A fitted model's guesses (not simulated directly):

[ML-r2SCAN+rVV10 with HSE06 band edges] palladium(111) on top of lithium gallate (010): electron barrier height = 2.15 eV
[ML-r2SCAN] CdGa4O7 (P6_3/m, no. 176): shear modulus of elasticity = 56 GPa
[ML-r2SCAN] FePd12Sb3 (P4/mmm): plasma frequency = 2.65 eV
[ML-r2SCAN+rVV10] PbGa3(110) surface (P-4m2, no. 115): work function Φ = 4.18 eV
[ML-r2SCAN] Hf4NbSiC3(115) surface (C2/m, no. 12): surface energy γ = 2.02 J/m2
[ML-r2SCAN+rVV10 with HSE06 band edges] Cu(001) on TeO2(100) (paratellurite structure): electron barrier height = 1.73 eV
[ML-r2SCAN] Y (I4/mmm, no. 139), isolated Sr solute atom: heat of solution with respect to the pure elemental solute = 0.77 eV
[ML-r2SCAN+rVV10] MnSiTe3 bilayer (remark: this method failed a lab check): separation work = 0.289 J/m2
[ML-r2SCAN] Be2Al2O5 (P42mc): r2SCAN high-frequency relative permittivity = 2.96
[ML-HSE06] LiHoCdP2 (I4/mcm, no. 140), P_{Li} defect (remark: further charges may be stable; 4f levels left out): (0/−1) level relative to the valence band maximum = 0.82 eV
[ML-r2SCAN] Mn3MoO6 (Fm-3m, no. 225): predicted energy gap = 0.50 eV
[ML-r2SCAN] RbLiMoO4 (P6_3, no. 173): isotopically pure average lattice thermal conductivity at 300 K (r2SCAN, BTE) = 0.76 W m-1 K-1